Approximate values from a learned model for possibly hypothetical materials (not first-principles results).

Calculations on Ta2MnPdB2 (space group Pmn21) with ML-r2SCAN yield a highest magnetic moment on any atom of 2.40 Bohr magnetons.